Approximate values from a learned model for materials that may not exist (not calculations):

[ML-r2SCAN+U] (101)-oriented Ag3Sb3O6(PO4)2 surface in P21/c: IP = 6.41 eV
[ML-r2SCAN+rVV10] Al3HgB3S9O in I41md, (100) surface: IP = 6.18 eV
[ML-r2SCAN+rVV10] (0001)-oriented K2Sr(SeO3)2 surface in R-3m: IP = 4.63 eV
[ML-r²SCAN] (102)-oriented Ca20Ga10Si4As6S15 surface in I-42d: IP = 3.67 eV
[ML-r²SCAN] (101)-oriented ordered Hg0.2Zn0.8S surface in I-4: IP = 6.24 eV
[ML-r2SCAN+rVV10] (21-31)-oriented BaRhV2O8 surface in P-3: IP = 6.86 eV
[ML-r²SCAN] (0001)-oriented Ba3Hf3Si2O13 surface in P-62m: IP = 4.59 eV
[ML-r²SCAN] SrBiGaTiS6 in P21/m, (101) surface: IP = 5.68 eV